Estimates, from a fitted model

compound | ML-estimated room-temperature resistivity [μΩ cm]
Zr2InGe = 51
NiAu₅ = 7.0
In₃Yb₅ (P6₃/mcm, hexagonal) = 91
NdSbPd = 112
Cr₃Rh = 136
GdAl₀.₇₅Si₁.₂₅ = 69
TiB12 (Fm-3m) = 23.2
Co2Pt2Al = 35.7
GdOs = 51
LiPRu = 112
NiZrS = 119
Rh24Ge136 = 83
FeSe₄Pd₂ = 233
Ta6Ti3Nb8 = 45.9
Yb₀.₉₄Y₀.₀₆Ru₂P₂ = 58
CrSiPd = 188
NaFe₂Al₉ = 117
GdSiRh₃ = 113
RhRu₂ = 9.3
Pr(AgAu)₂ = 24.8
CeCoGa₄ = 48.3
Er₄Ru₂Si₀.₉₂₁₂Sn₀.₀₅₈₈Ge₄ = 197
Ce₃Sn₀.₉₅C₀.₉₃₄Pb₀.₀₅N₀.₀₂₅ = 159
Zr₂AlN MAX phase = 39.1